Estimates for ideal, clean interfaces

compound & functional & remark & result \\
\hline
Fm-3m Rh(100) on P213 PdGa(100) & ML-predicted r2SCAN+rVV10 & - & ideal work of separation (W$_{sep}$) 3.7 J m-2 \\
film of Hf$_2$Ge(101) (I4/mcm) on NdHg(100) (Pm-3m) & ML-predicted r2SCAN+rVV10 & - & ideal work of separation (W$_{sep}$) 2.53 J m-2 \\
P63/mmc AlTi4N3(0001) on P42/mnm MgH2(101) & ML-predicted r2SCAN+rVV10 & this method failed a lab check: work of separation & ideal work of separation (W$_{sep}$) 2.56 J m-2 \\
film of RbAu(100) (Pm-3m) on CsF(100) (Fm-3m) & ML-predicted r2SCAN+rVV10 & - & ideal work of separation (W$_{sep}$) 0.31 J m-2 \\
film of SiC$_2$N$_4$(100) (Pn-3m) on MgSe$_2$(100) (Pa-3) & ML-predicted r2SCAN+rVV10 & - & ideal work of separation (W$_{sep}$) 0.79 J m-2 \\
Ni(111)/MoB(112) (α-MoB type) interface & ML-predicted r2SCAN+rVV10 & this method has passed no lab check, and failed one on pairs that react & separation work 4.46 J m-2 \\
film of MgAu(111) (Pm-3m) on LaCuO$_2$(11-20) (R-3m) & ML-predicted r2SCAN+rVV10 & this method failed a lab check: work of separation & ideal work of separation (W$_{sep}$) 1.12 J m-2 \\
film of BaNb$_4$O$_6$(100) (P4/mmm) on NbP(001) (I4$_1$md) & ML-predicted r2SCAN+rVV10 & - & ideal work of separation (W$_{sep}$) 3.44 J m-2 \\
film of NdZn(100) (Pm-3m) on ThP(100) (Fm-3m) & ML-predicted r2SCAN+rVV10 & - & ideal work of separation (W$_{sep}$) 1.8 J m-2 \\
film of LaH$_2$(111) (Fm-3m) on ScTe(10-13) (P6$_3$/mmc) & ML-predicted r2SCAN+rVV10 & - & ideal work of separation (W$_{sep}$) 1.32 J m-2 \\
Ba(110)/B-terminated MoB$_2$(0001) (rhombohedral MoB$_2$ type) interface & ML-predicted r2SCAN+rVV10 & this method has passed no lab check, and failed one on pairs that react & separation work 2.85 J m-2 \\
Fmmm Cs2P3(001) on R-3c AlF3(01-12) & ML-predicted r2SCAN+rVV10 & - & ideal work of separation (W$_{sep}$) 0.32 J m-2 \\
film of TiIr$_3$(100) (Pm-3m) on Ba$_2$ZrO$_4$(001) (I4/mmm) & ML-predicted r2SCAN+rVV10 & this method failed a lab check: work of separation & ideal work of separation (W$_{sep}$) 1.09 J m-2 \\
film of SrHg(110) (Pm-3m) on Cu$_2$GeSe$_3$(010) (Cc) & ML-predicted r2SCAN+rVV10 & this method failed a lab check: work of separation & ideal work of separation (W$_{sep}$) 1.83 J m-2 \\
film of CuSbS$_2$(001) (Pnma) on SnSe(010) (Cmcm) & ML-predicted r2SCAN+rVV10 & - & ideal work of separation (W$_{sep}$) 0.45 J m-2 \\
P4/mmm FePt(101) on C2/m Lu2Si2O7(110) & ML-predicted r2SCAN+rVV10 & this method failed a lab check: work of separation & ideal work of separation (W$_{sep}$) 1.01 J m-2 \\
film of CoSi(110) (P2$_1$3) on Ni$_3$P(110) (I-4) & ML-predicted r2SCAN+rVV10 & - & ideal work of separation (W$_{sep}$) 2.75 J m-2 \\
film of GaF$_3$(01-12) (R-3c) on C(100) (Fd-3m) & ML-predicted r2SCAN+rVV10 & - & ideal work of separation (W$_{sep}$) 0.65 J m-2 \\
film of LaPd$_3$(110) (Pm-3m) on Ru$_2$B$_3$(10-10) (P6$_3$/mmc) & ML-predicted r2SCAN+rVV10 & - & ideal work of separation (W$_{sep}$) 3.64 J m-2 \\
film of WP$_2$(021) (Cmc2$_1$) on Zr$_5$Si$_3$(10-11) (P6$_3$/mcm) & ML-predicted r2SCAN+rVV10 & - & ideal work of separation (W$_{sep}$) 3.4 J m-2 \\
Pm-3m YbHg(110) on I-4 Cu2ZnSnS4(100) & ML-predicted r2SCAN+rVV10 & this method failed a lab check: work of separation & ideal work of separation (W$_{sep}$) 1.98 J m-2 \\
film of Co(100) (Fm-3m) on Ni$_3$Sn$_4$(20-1) (C2/m) & ML-predicted r2SCAN+rVV10 & - & ideal work of separation (W$_{sep}$) 2.97 J m-2 \\
film of LuMg(110) (Pm-3m) on PtSi(011) (Pnma) & ML-predicted r2SCAN+rVV10 & - & ideal work of separation (W$_{sep}$) 2.99 J m-2 \\
film of CsF(110) (Fm-3m) on MgF$_2$(110) (P4$_2$/mnm) & ML-predicted r2SCAN+rVV10 & - & ideal work of separation (W$_{sep}$) 0.54 J m-2 \\